GaP (gallium(III) phosphide) (space group F-43m, No. 216), B<sub>Ga</sub>, in the growth that favours it most by ML-r²SCAN with HSE06 band edges (remark: further charges may be stable) → formation energy with the Fermi level at midgap 1.11 eV
ordered In<sub>0.125</sub>Al<sub>0.875</sub>Sb (space group F-43m, No. 216), N<sub>Sb</sub>, in the growth that favours it most by ML-r²SCAN with HSE06 band edges (remark: further charges may be stable) → formation energy with the Fermi level at midgap 2.80 eV